Estimated by a model fitted to DFT

formula  functional  remark  result
Pb(111)/Ta-terminated Ta2N(0001) (ε-Fe2N structure) stack  estimated r2SCAN+rVV10  this method has passed no lab check, and failed one on pairs that react  interfacial cleavage energy 2.71 J m-2
fcc Pt(110)/tetragonal AgInSe2(101)  estimated r2SCAN+rVV10  this method failed a lab check: work of separation  work of separation (WoS) 2.23 J m-2